Estimates for ideal, clean interfaces

Pm-3m NbRh3(100) on P-3m1 SiTe2(0001) by ML-r²SCAN+rVV10 → W$_{sep}$ 2.8 J/m²
cubic Ir(100) on top of cubic Rb$_2$O(100) by ML-r²SCAN+rVV10 (remark: this method failed a lab check: work of separation) → W$_{sep}$ 0.7 J/m²
P63/mmc ZrNi3(10-11) on I4/mmm TiGa3(112) by ML-r²SCAN+rVV10 → W$_{sep}$ 3.9 J/m²
rock-salt TbTe(100) on top of CsCl-type TmTl(111) by ML-r²SCAN+rVV10 → W$_{sep}$ 1.3 J/m²
fcc Ag(100) on top of bcc W(110) by ML-r²SCAN+rVV10 → W$_{sep}$ 3.1 J/m²
cubic TmAu(100) on top of C15 YNi$_2$(100) by ML-r²SCAN+rVV10 → W$_{sep}$ 3.2 J/m²
bcc W(111) on top of trigonal AgScSe$_2$(0001) by ML-r²SCAN+rVV10 (remark: this method failed a lab check: work of separation) → W$_{sep}$ 2.1 J/m²
cubic ZrRh$_3$(111) on top of 4H SiC(11-20) by ML-r²SCAN+rVV10 (remark: this method failed a lab check: work of separation) → W$_{sep}$ 4.3 J/m²
trigonal NiTe$_2$(0001) on top of orthorhombic Pd$_3$Te$_2$(110) by ML-r²SCAN+rVV10 → W$_{sep}$ 1 J/m²
P4/mmm TiAl(101) on Pbam Y4C5(010) by ML-r²SCAN+rVV10 → W$_{sep}$ 3.1 J/m²
Fd-3m Mg2GeO4(110) on C2/c LiTa3O8(110) by ML-r²SCAN+rVV10 → W$_{sep}$ 0.9 J/m²
I-42d MgGeP2(110) on Pnma BaCu2S2(100) by ML-r²SCAN+rVV10 → W$_{sep}$ 1.4 J/m²
α-Ti$_2$Se(110) on top of fcc Ac(111) by ML-r²SCAN+rVV10 → W$_{sep}$ 2.1 J/m²
orthorhombic Au$_2$O$_3$(110) on top of tetragonal BaTiO$_3$(110) by ML-r²SCAN+rVV10 → W$_{sep}$ 2.2 J/m²
cubic LaRu$_2$(100) on top of cubic NaCl(110) by ML-r²SCAN+rVV10 (remark: this method failed a lab check: work of separation) → W$_{sep}$ 0.7 J/m²
NaTl-type LiGa(100) on top of rhombohedral MoB$_2$(10-14) by ML-r²SCAN+rVV10 → W$_{sep}$ 2.2 J/m²
pyrite-type PdSb$_2$(110) on top of trigonal TiTe$_2$(0001) by ML-r²SCAN+rVV10 → W$_{sep}$ 0.7 J/m²
TaN(10-11) [P-62m] on top of monoclinic NbSe$_3$(001) by ML-r²SCAN+rVV10 → W$_{sep}$ 1.3 J/m²
monoclinic ZnAs$_2$(100) on top of tetragonal Si$_3$Ge(110) [diamond structure (100)] by ML-r²SCAN+rVV10 → W$_{sep}$ 1.5 J/m²
cubic LaRh$_2$(111) on top of cubic PdCu$_3$(111) by ML-r²SCAN+rVV10 → W$_{sep}$ 2.9 J/m²
hexagonal La(0001) on top of trigonal V$_6$C$_5$(0001) by ML-r²SCAN+rVV10 → W$_{sep}$ 3.3 J/m²
tetragonal W$_2$B(211) on top of hexagonal WN(10-10) by ML-r²SCAN+rVV10 → W$_{sep}$ 3 J/m²
chalcopyrite CaGeN$_2$(001) on top of kesterite Cu$_2$ZnSnS$_4$(100) by ML-r²SCAN+rVV10 → W$_{sep}$ 1.6 J/m²
orthorhombic CuTe(001) on top of β-SiB$_3$(010) by ML-r²SCAN+rVV10 (remark: this method failed a lab check: work of separation) → W$_{sep}$ 0.6 J/m²
orthorhombic Ti$_9$Se$_2$(100) on top of orthorhombic TlF$_3$(101) by ML-r²SCAN+rVV10 (remark: this method failed a lab check: work of separation) → W$_{sep}$ 7.5 J/m²
V(110) on VN(110) (rock salt structure) by ML-r²SCAN+rVV10 (remark: this method has passed no lab check, and failed one on pairs that react) → W$_{sep}$ 5.3 J/m²
cubic NbC(100) on top of tetragonal V$_5$Si$_3$(110) by ML-r²SCAN+rVV10 → W$_{sep}$ 3.9 J/m²
cubic Li$_2$Te(110) on top of orthorhombic La$_2$TiO$_5$(001) by ML-r²SCAN+rVV10 → W$_{sep}$ 0.8 J/m²
L21 Co$_2$MnAl(111) on top of cubic TmAu(110) by ML-r²SCAN+rVV10 → W$_{sep}$ 3.3 J/m²
cubic V$_3$Si(100) on top of tetragonal HfH$_2$(101) by ML-r²SCAN+rVV10 → W$_{sep}$ 3.1 J/m²
orthorhombic Nb$_2$B$_3$(111) on top of cubic RuAl(110) by ML-r²SCAN+rVV10 → W$_{sep}$ 4.1 J/m²
cubic NiMnSb(110) on top of zinc-blende ZnTe(110) by ML-r²SCAN+rVV10 (remark: this method failed a lab check: work of separation) → W$_{sep}$ 1.4 J/m²